Estimates for ideal, clean interfaces

## Ti$_3$Se$_4$(11$\bar{2}$0) (P6$_3$/m) on a GeTe(111) (Fm$\bar{3}$m) substrate
ML-r²SCAN+rVV10 results
remark: this method failed a lab check: work of separation
ideal work of separation: 0.44 J m-2

## Cd(0001) in contact with MgF$_2$(100)
ML-r²SCAN+rVV10 results
remark: this method failed a lab check: a work of adhesion's change between two substrates
ideal work of separation: 0.28 J m-2

## P63/mmc AlTi4N3(0001) on F-43m BeSe(100)
ML-r²SCAN+rVV10 results
remark: this method failed a lab check: work of separation
ideal work of separation: 2.15 J m-2

## GeS(100) (Pnma) on a Ca$_2$PI(0001) (R$\bar{3}$m) substrate
ML-r²SCAN+rVV10 results
ideal work of separation: 0.19 J m-2

## CuAl(001) (C2/m) on a TlSbTe$_2$(01$\bar{1}$2) (R$\bar{3}$m) substrate
ML-r²SCAN+rVV10 results
remark: this method failed a lab check: work of separation
ideal work of separation: 1.27 J m-2

## Ta(110) (Im$\bar{3}$m) on a Sr$_2$SnS$_4$(010) (Ama2) substrate
ML-r²SCAN+rVV10 results
remark: this method failed a lab check: work of separation
ideal work of separation: 1.94 J m-2

## InP(100) (F$\bar{4}$3m) on a Ba$_2$OTe(001) (P4/nmm) substrate
ML-r²SCAN+rVV10 results
ideal work of separation: 0.52 J m-2

## Mo(110) in contact with Sr-terminated SrSnO$_3$(010)
ML-r²SCAN+rVV10 results
remark: this method failed a lab check: a work of adhesion's change between two substrates
ideal work of separation: 1.25 J m-2

## CdF$_2$(110) (Fm$\bar{3}$m) on an Y$_6$WO$_{12}$(01$\bar{1}$2) (R$\bar{3}$) substrate
ML-r²SCAN+rVV10 results
ideal work of separation: 1.73 J m-2

## MoP$_2$(010) (Cmc2$_1$) on a GaS(0001) (P6$_3$/mmc) substrate
ML-r²SCAN+rVV10 results
remark: this method failed a lab check: work of separation
ideal work of separation: 0.23 J m-2

## Nb$_2$B$_3$(010) (Cmcm) on a MgSiN$_2$(100) (Pna2$_1$) substrate
ML-r²SCAN+rVV10 results
remark: this method failed a lab check: work of separation
ideal work of separation: 2.55 J m-2

## Ir(100) (Fm$\bar{3}$m) on a TiSb$_2$(112) (I4/mcm) substrate
ML-r²SCAN+rVV10 results
ideal work of separation: 4.2 J m-2

## CoPt(001) (P4/mmm) on a NdAlO$_3$(01$\bar{1}$2) (R$\bar{3}$c) substrate
ML-r²SCAN+rVV10 results
remark: this method failed a lab check: work of separation
ideal work of separation: 2.06 J m-2

## YbIn(110) (Pm$\bar{3}$m) on an Au$_2$O$_3$(010) (Fdd2) substrate
ML-r²SCAN+rVV10 results
remark: this method failed a lab check: work of separation
ideal work of separation: 4.46 J m-2

## Cu$_2$GeS$_3$(010) (Cc) on a Sc$_4$C$_3$(110) (I$\bar{4}$3d) substrate
ML-r²SCAN+rVV10 results
ideal work of separation: 2.78 J m-2

## LaMg(110) (Pm$\bar{3}$m) on a SrTiN$_2$(001) (P4/nmm) substrate
ML-r²SCAN+rVV10 results
remark: this method failed a lab check: work of separation
ideal work of separation: 0.9 J m-2

## Gd$_2$BiO$_2$(103) (I4/mmm) on an InGaP$_2$(100) (P$\bar{4}$m2) [zincblende (110)] substrate
ML-r²SCAN+rVV10 results
remark: this method failed a lab check: work of separation
ideal work of separation: 0.89 J m-2

## DyH$_2$(111) (Fm$\bar{3}$m) on a PdS(101) (P4$_2$/m) substrate
ML-r²SCAN+rVV10 results
remark: this method failed a lab check: work of separation
ideal work of separation: 2.11 J m-2

## ScTe(10$\bar{1}$3) (P6$_3$/mmc) on a Fe(100) (Im$\bar{3}$m) substrate
ML-r²SCAN+rVV10 results
ideal work of separation: 2.94 J m-2

## Nb$_3$Pt(110) (Pm$\bar{3}$n) on a NaI(110) (Fm$\bar{3}$m) substrate
ML-r²SCAN+rVV10 results
remark: this method failed a lab check: work of separation
ideal work of separation: 0.93 J m-2

## TaSe$_3$(10$\bar{1}$) (P2$_1$/m) on a Fe(110) (Im$\bar{3}$m) substrate
ML-r²SCAN+rVV10 results
ideal work of separation: 1.62 J m-2

## TaN(100) (Fm$\bar{3}$m) on a TaB$_2$(0001) (P6/mmm) substrate
ML-r²SCAN+rVV10 results
ideal work of separation: 3.91 J m-2

## TaAs(103) (I4$_1$md) on a MgAu(110) (Pm$\bar{3}$m) substrate
ML-r²SCAN+rVV10 results
ideal work of separation: 1.45 J m-2

## Bi(01$\bar{1}$2) (R$\bar{3}$m) on a GeSe(100) (Pnma) substrate
ML-r²SCAN+rVV10 results
remark: this method failed a lab check: work of separation
ideal work of separation: 0.38 J m-2